Estimates, from a fitted model

For each compound: ML-estimated formation enthalpy per atom [eV per atom]; ML-estimated volume per atom [Å³]; ML-estimated incompressibility [GPa]; ML-estimated thermal conductivity [W/(m K)]; ML-estimated Debye temperature θ_D [kelvin]
Hf2 Si4 Sn3, -0.36, 19.4, 106, 26.1, 345
F6 Fe1 K3, -2.91, 16.4, 38.4, 2.13, 327
Co1 P3 Zn3, -0.39, 16.4, 88, 3.33, 380
CeZr2O6 (C2/m), -3.73, 12.7, 156, 4.71, 484
NaH0.65F0.35, -1.22, 13.6, 29.0, 4.60, 483
Tl3 Zr1, -0.14, 24, 69, 29.7, 169
SrMg(SiO3)2, -3.33, 11.6, 104, 4.24, 592
H1 O3 S1, -1.18, 12.5, 12.4, 1.89, 259
La2 P1, -1.16, 28, 62, 7.7, 250
Ca3 Cl1 Fe1 S4, -1.90, 22, 51, 1.55, 317
Ho2Ge5O13, -2.52, 11.7, 159, 4.21, 484
Dy1 Se1, -2.08, 23, 84, 20.8, 217
Cs2TeO4, -1.65, 23, 23.3, 1.21, 172
MoN3, 0.02, 12.2, 83, 19.6, 444
Al1 Cr3, -0.15, 12.6, 145, 17.2, 585
BiS0.5Se0.5I, -0.38, 31, 23.4, 0.58, 131